Approximate values from a learned model

## hexagonal WSe2(0001)/cubic GaSb(111)A interface, coincidence cell 2
ML-r2SCAN+rVV10 results
remark: this method failed a lab check
work of separation: 0.33 J/m²

## cubic ScAl3(110)/tetragonal AgAlTe2(110) interface
ML-r2SCAN+rVV10 results
remark: this method failed a lab check
work of separation: 1.36 J/m²